Estimates, from a fitted model

Columns: ML-estimated thermal conductivity [W m⁻¹ K⁻¹]; ML-estimated average volume per atom [Å³]; ML-estimated bulk modulus K [GPa]
BaMn2PdO6 | 3.33 12.55 110
iron(III) sulfide | 5.1 15.86 62
Tm2ZnSiTe2S4 | 1.11 24.6 47
Li2ZrMoO6 | 3.14 10.66 110
Li2TbLuF8 | 3.65 11.90 90
Ba0.999La0.001Cl2.001 | 1.77 30.5 32
MnAlTlTe4 | 0.77 32.5 23
NaVI2O8 | 1.18 14.43 34
Mg3Ge2Te6 | 1.36 29.4 31
Cs3Bi2I6Br3 | 0.201 44.0 12
Cd2Si2AsP3 | 7.1 21.6 80
K3MgAg2F7 | 1.37 15.80 51
PrAgSe2 | 0.91 25.2 57
SrPdSb | 19.7 26.5 60
VSnOs | 6.7 18.00 170
MnGe2O4 | 4.02 12.16 120
CsAlSi3O8 | 2.15 15.24 60
Ta2S8Pb3 | 0.88 23.1 36
Zr0.98Y0.02O1.926 | 6.0 11.45 180
GeTe3Ir | 2.22 25.9 45
KZnBi [F-43m] | 2.11 32.0 28
SrSiSnO5 [C2/c] | 3.09 12.91 110
CsYbW2O8 | 2.80 14.51 90
HfAu3 | 36.5 17.57 170
Cu0.95Ag0.05InTe2 | 3.30 29.7 42
BaRb2SiSe6 | 0.449 31.1 20
Rb2LiI3 | 0.72 41.3 13
Ir2.572Pd0.1Cu0.48Sn0.848 | 19.3 14.97 240
MnTaS3 | 4.52 18.24 66
YPd0.98Co0.02Sb | 2.08 22.8 90
Zn0.1Hg0.9Se | 0.83 27.6 55
AgBiO2 | 1.75 17.52 63